Estimates, from a fitted model

Example 2.3. GaCuHg2S4 has an ML-estimated Debye temperature θ_D of 235 K.
Example 2.3. Au0.16Pd0.84Te2 has an ML-estimated Debye temperature θ_D of 201 K.
Example 2.3. Mn9Co2Au has an ML-estimated Debye temperature θ_D of 382 K.
Example 2.3. Ca(AgSe)2 has an ML-estimated thermal conductivity of 0.231 W/(m K).
Example 2.3. YbZrP12Os5 has an ML-estimated Debye temperature θ_D of 602 K.
Example 2.3. Cu2HgGe0.07Sn0.93Te4 has an ML-estimated phonon thermal conductivity of 1.41 W/(m K).
Example 2.3. TbTe0.1Se0.9 has an ML-estimated elastic constant C44 of 21.2 GPa.
Example 2.3. Cu3Gd2O6 has an ML-estimated bandgap of 1.74 eV.
Example 2.3. Cs4SnBr6 has an ML-estimated bandgap of 3.68 eV.
Example 2.3. Tm4Zn2SiO10 has an ML-estimated shear modulus of 64 GPa.
Example 2.3. KZn0.95Co0.05Be3F9 has an ML-estimated bandgap of 8.52 eV.
Example 2.3. monoclinic LaO4Sb (space group C2/c) has an ML-estimated static dielectric constant of 16.0.